Q: What does ML-DFT-r2SCAN give for amorphous Co₀.₆₃W₀.₁₇Al₀.₀₆B₀.₁₄ alloy (remark: a learned potential made the glass)?
A: The CN_avg is 12.2.

Task: estimate the ML-DFT-r2SCAN result for tetragonal Mg₂SnS₄ (I4̄2m) (at a temperature of 300 K).
Answer: specific-heat-weighted anharmonic phonon linewidth in percent of frequency 1.17

Task: estimate the ML-DFT-r2SCAN result for ScAgAu (P63/mmc).
Answer: ε″ (interband, 2 eV) 12.1

Task: estimate the ML-r²SCAN+rVV10 with HSE06 band edges result for Pnnm Pd2B(101) on P63/mmc Na3As(0001) (remark: this method failed a lab check).
Answer: Schottky barrier Φp 0.67 eV

Task: estimate the ML-r²SCAN+rVV10 result for Li5Ti4Mn2Te14Br2 (R3).
Answer: total solar absorptance of an opaque surface 67.2 %

Q: What does ML-r²SCAN+rVV10 give for Ru (0001) (P6₃/mmc) grown on TlAs (110) (F4̄3m), coincidence cell 4?
A: The interface dipole Δ is 0.97 eV.

Task: estimate the ML-r²SCAN shifted to the HSE06 gap result for orthorhombic Tb₇NdGa₈S₂₄ (Pnma).
Answer: refractive index in the long-wavelength limit 2.50

Q: What does ML-r²SCAN+rVV10 give for orthorhombic Ba₂OIBr (Cmme)?
A: The estimated minimum vertical gap between the valence and conduction bands is 3.60 eV.

Q: What does ML-r²SCAN+rVV10 give for Pm-3n Nb3Sn(110) on P212121 BaGeO3(001)?
A: The shortest nearest-neighbor distance across the interface is 2.06 Å.

Task: estimate the ML-DFT-r2SCAN result for Ti3Co4Cu (R-3m).
Answer: ε″ (interband, 2 eV) 27.1

Q: What does ML-DFT-r2SCAN give for La3MgAgAs6Rh9 (Pm-3m)?
A: The lightness (L*) is 74.9.

Task: estimate the ML-r²SCAN with HSE06's shift result for a-Ga₀.₈₉Sr₀.₁₁O₁.₄₄₅ (remark: a learned potential made the glass; this method failed a lab check).
Answer: refractive index at a wavelength of 633 nm 1.860

Q: What does ML-r²SCAN+rVV10 shifted to the HSE06 gap give for trigonal H₉Br₂N₉F (P3̄)?
A: The Abbe number Vd is 24.0.

Task: estimate the ML-r²SCAN+rVV10 result for monoclinic SnSeO (C2/m).
Answer: cohesive energy of the solid 4.03 eV per atom

Q: What does ML-DFT-r2SCAN give for tetragonal YMnNiSi₂ (I4̄m2)?
A: The electron spin polarisation at εF is 11 %.

Q: What does ML-DFT-r2SCAN give for orthorhombic Dy₃Ir₃Ni₈ (Immm)?
A: The rms band velocity at the Fermi level is 2.37 ×10⁵ m/s.